Neural-network predictions for known or invented materials (not first-principles results).

1. amorphous GeO$_2$-SiO$_2$-ZrO$_2$ (16 mol% SiO$_2$ and 11 mol% ZrO$_2$, balance GeO$_2$): ML-r²SCAN+rVV10 (remark: a learned potential made the glass) density 3.57 g/cm³
2. Er$_2$Zr$_2$O$_7$ deposited on 4H-SiC: ML-r²SCAN with hybrid band edges (remark: a learned potential made the glass; this method failed a lab check; 4f levels left out) electron barrier 0.28 eV
3. amorphous Te$_{44}$As$_{38}$Sn$_{18}$: ML-r²SCAN+rVV10 (remark: a learned potential made the glass) formation energy 0.03 eV/atom
4. ZnGaSbSe in R3m, Zn migration by the vacancy mechanism, charge: 2, path: the easiest: ML-HSE06 on a learned potential's paths migration barrier 1.06 eV